Task: estimate the ML-r2SCAN result for a ScRh3 contact on AlGaN2(0001).
Answer: γ_int 0.88 J/m2

Task: estimate the ML-HSE06, on the structure from r2SCAN result for Gd3YO6 in Ia-3.
Answer: electronic contribution to the relative permittivity at the HSE06 level 3.68

Q: What does ML-r2SCAN+rVV10 with HSE06 band edges give for the Si2N2O(110)/hexagonal MoTe2(0001) heterojunction?
A: The valence band discontinuity ΔEv (positive if higher in Si2N2O) is -1.77 eV.

Task: estimate the ML model of a learned potential result for Ga0.16Ge0.2Te0.06S0.58 glass.
Answer: volumetric mass density 3.25 g/cm³